Surrogate-model predictions

tetragonal SrTiO3, single La atom replacing Sr next to W at a site normally held by Sr; surrogate HSE06 (remark: shallow levels aren't counted); transition level above valence band (+3/+2): 2.94 eV
4H-SiC, Ge on C's site next to interstitial C; ML-estimated HSE06 (remark: shallow levels aren't counted); transition level for +3/+2 relative to the VBM: 0.25 eV
quartz-type GeO2, Al at a Ge site paired with a La_Ge substitution; estimated HSE06 (remark: shallow levels aren't counted); ε(-1/-2) referenced to the valence band edge: 3.24 eV
θ-Al2O3, substitutional F on the O site with the Ge_Al substitutional defect as its nearest neighbour; ML-estimated HSE06 (remark: shallow levels aren't counted); position of the 0/-2 level above the VBM: 6.34 eV